Machine-learning estimates, not calculations

| Compound | Functional | Remark | Work of separation [J/m²] |
|---|---|---|---|
| CuAl2-structured Ni<sub>2</sub>B(112) with a Mo(110) overlayer | estimated r²SCAN+rVV10 | this method has passed no lab check, and failed one on pairs that react | 4.94 |
| fcc Cu(110)/hexagonal Zr(0001) interface | estimated r²SCAN+rVV10 | - | 3.59 |
| B2 VTc(100)/AuCu3-type TmIn<sub>3</sub>(100) interface | estimated r²SCAN+rVV10 | - | 3.25 |
| tetragonal Zr<sub>2</sub>Si(101)/cubic MgPd(110) interface | estimated r²SCAN+rVV10 | - | 2.6 |
| D022 NbGa<sub>3</sub>(101)/monoclinic In<sub>6</sub>S<sub>7</sub>(001) interface | estimated r²SCAN+rVV10 | this method failed a lab check: work of separation | 1.63 |
| rhombohedral Ni<sub>3</sub>S<sub>2</sub>(10-11)/orthorhombic Au<sub>2</sub>O<sub>3</sub>(110) interface | estimated r²SCAN+rVV10 | this method failed a lab check: work of separation | 2.33 |
| fcc Pd(100)/cubic CdSe(110) interface | estimated r²SCAN+rVV10 | this method failed a lab check: work of separation | 1.82 |
| trigonal Co<sub>2</sub>AlSi<sub>2</sub>(11-20)/cubic Rb<sub>2</sub>S(110) interface | estimated r²SCAN+rVV10 | this method failed a lab check: work of separation | 0.75 |
| L12 NbRh<sub>3</sub>(100)/orthorhombic Ag<sub>3</sub>Sn(100) interface | estimated r²SCAN+rVV10 | - | 3.43 |
| monoclinic Gd<sub>3</sub>BiO<sub>3</sub>(20-1)/trigonal Pr<sub>2</sub>O<sub>2</sub>Se(0001) interface | estimated r²SCAN+rVV10 | - | 1.28 |
| tetragonal MoSi<sub>2</sub>(001)/hexagonal MnSb(10-11) interface | estimated r²SCAN+rVV10 | - | 2.2 |
| hexagonal TiSe(10-10)/trigonal MgAl<sub>2</sub>C<sub>2</sub>(0001) interface | estimated r²SCAN+rVV10 | this method failed a lab check: work of separation | 0.54 |
| cubic CoSi<sub>2</sub>(110)/cubic PrN(100) interface | estimated r²SCAN+rVV10 | this method failed a lab check: work of separation | 1.72 |
| Fm-3m Cu(100) on P-62m Pt2Ge(10-10) | estimated r²SCAN+rVV10 | - | 3.26 |
| cubic TiW(110) [bcc (110)]/cubic Laves phase PrPt<sub>2</sub>(110) interface | estimated r²SCAN+rVV10 | - | 4.02 |
| fcc Ag(111)/orthorhombic Co<sub>2</sub>Si(001) interface | estimated r²SCAN+rVV10 | - | 2.5 |
| hexagonal Dy(10-11)/cubic LuPd(110) interface | estimated r²SCAN+rVV10 | - | 2.2 |
| β-Mo<sub>2</sub>N(100)/orthorhombic LaAsTe(001) interface | estimated r²SCAN+rVV10 | this method failed a lab check: work of separation | 1.85 |
| B<sub>27</sub>-TiB(001)/cubic Fe(100) interface | estimated r²SCAN+rVV10 | - | 4.76 |
| orthorhombic InI(001)/cubic AlAs(110) interface | estimated r²SCAN+rVV10 | - | 0.52 |
| orthorhombic Sr<sub>2</sub>Si(100)/SiO<sub>2</sub>(001) [I-42d] interface | estimated r²SCAN+rVV10 | - | 3.12 |
| P-3m1 Sc2C(01-11) on P6/mmm FeSn(20-21) | estimated r²SCAN+rVV10 | - | 2.18 |
| hexagonal Dy(10-11)/rhombohedral YI<sub>3</sub>(0001) interface | estimated r²SCAN+rVV10 | this method failed a lab check: work of separation | 0.72 |
| marcasite-type NiSb<sub>2</sub>(110)/C40 TaGe<sub>2</sub>(10-11) interface | estimated r²SCAN+rVV10 | - | 2.11 |
| Pnma IrGe(001) on I41/amd TiO2(112) | estimated r²SCAN+rVV10 | this method failed a lab check: work of separation | 0.85 |
| tetragonal FeNi(001)/tetragonal AlGaAs<sub>2</sub>(001) [zincblende (100)] interface | estimated r²SCAN+rVV10 | this method failed a lab check: work of separation | 2.27 |
| Li(110) on Li2CO3(001) (zabuyelite structure) | estimated r²SCAN+rVV10 | this method failed a lab check: a work of adhesion's change between two substrates | 0.59 |
| rhombohedral CdCN<sub>2</sub>(01-12)/spinel MgSc<sub>2</sub>S<sub>4</sub>(110) interface | estimated r²SCAN+rVV10 | - | 0.58 |
| TiAl-terminated antiperovskite-structured Ti<sub>3</sub>AlN(001) with an Al(001) overlayer | estimated r²SCAN+rVV10 | this method has passed no lab check, and failed one on pairs that react | 2.46 |
| TaN(10-11) [P-62m]/rhombohedral Ga<sub>2</sub>O<sub>3</sub>(01-12) interface | estimated r²SCAN+rVV10 | this method failed a lab check: work of separation | 2.29 |
| bcc Cr(100)/cubic ZrRu(100) interface | estimated r²SCAN+rVV10 | - | 4.53 |
| tetragonal TaP(101)/hexagonal MoN(11-20) interface | estimated r²SCAN+rVV10 | - | 3.42 |